Approximate values from a learned model (not calculations)

tetragonal Cr₂NiPd₈(100) slab [P4/nmm] by an ML model of the study of adsorption in HSE06 (starting from r2SCAN's structures) => adsorption energy E_ads of NH₃ calculated with the HSE06 hybrid functional -0.99 eV
monoclinic ordered PdSn₀.₅Si₀.₅(100) slab [P2₁/m] by ML-RPBE => RPBE ΔE_ads(*C) 3.99 eV
HfZn [Pm-3m], (100) surface by ML-RPBE => energy of adsorption of CO (GGA-RPBE) -2.91 eV
tetragonal PrOs₂P₂(001) slab [I4/mmm] by ML-RPBE => RPBE ΔE_ads(*N) -0.08 eV
LaThB4C2 [Pbam], (010) surface by ML-RPBE => energy of adsorption of NH₂ (GGA-RPBE) -1.29 eV
monoclinic La₂PtZn₃(20-1) slab [Cm] by ML-RPBE => energy of adsorption of OH (GGA-RPBE) -1.62 eV
tetragonal Ti₆AgSb₂(103) slab [P4₁] by an ML model of the study of adsorption in HSE06+D4 (starting from r2SCAN+rVV10's structures) => HSE06-D4 Ead of S -3.88 eV
monoclinic Ni₃RuPt₂(201) slab [C2/m] by ML-DFT (r2SCAN) => ΔE_OH* (r2SCAN) -0.26 eV
GdV9C6Se6 [P-31m], (0001) surface by ML-DFT (r2SCAN) => DFT-r2SCAN adsorption energy of atomic oxygen 1.34 eV
tetragonal Sc₁₂Mg₃Hf(103) slab [P4/mmm] by ML-DFT (r2SCAN) => DFT-r2SCAN adsorption energy of atomic carbon -0.06 eV
CaZrPd2As2 [P63/mmc], (10-14) surface by an ML model of the study of adsorption in HSE06+D4 (starting from r2SCAN's structures) => E_ads of NH₃ (HSE06+D4) -1.18 eV
InCo2Hg [Ima2], (110) surface by ML-DFT (r2SCAN) => DFT-r2SCAN adsorption energy of atomic sulfur -1.28 eV
rhombohedral Pt₄RhGaAl₄(11-20) slab [R3m] by ML-DFT (r2SCAN) => DFT-r2SCAN adsorption energy of atomic hydrogen -0.35 eV
BaIrPt3 [Cmcm], (110) surface by ML-RPBE => RPBE ΔE_ads(*H) -0.61 eV
monoclinic Zr₃MnGa₃(001) slab [C2/m] by an ML model of the study of adsorption in HSE06+D4 (starting from r2SCAN's structures) => E_ads of CO (HSE06+D4) -2.61 eV
Y2SiS [Cmcm], (010) surface by ML-DFT (r2SCAN) => DFT-r2SCAN adsorption energy of atomic chlorine -2.25 eV
trigonal K₂Pt₂In(0001) slab [P-3m1] by ML-RPBE => energy of adsorption of CO (GGA-RPBE) -1.01 eV
monoclinic Ba₃GeI₂(010) slab [C2/m] by ML-DFT (r2SCAN) => ΔE_CO* (r2SCAN) -1.07 eV
monoclinic AgGa₂AsS₂(010) slab [Cc] by an ML model of the study of adsorption in HSE06 (starting from r2SCAN+rVV10's structures) => O adsorption energy (HSE06) 1.54 eV
tetragonal BaCo₂C₂(201) slab [P4/mbm] by ML-RPBE => energy of adsorption of CO (GGA-RPBE) -1.65 eV
hexagonal Pd₄HfBi₃(0001) slab [P6₃/mmc] by an ML model of the study of adsorption in HSE06+D4 (starting from r2SCAN's structures) => HSE06-D4 Ead of H -0.23 eV
rhombohedral Tb₂ScNi₂(0001) slab [R-3] by ML-RPBE => RPBE ΔE_ads(*O) -2.84 eV
PdCu2S4 [Imma], (110) surface by ML-DFT (r2SCAN) => DFT-r2SCAN adsorption energy of atomic hydrogen -0.49 eV
orthorhombic Y₂Cu₂In(110) slab [Cmmm] by ML-DFT (r2SCAN) => ΔE_H₂O* (r2SCAN) -0.95 eV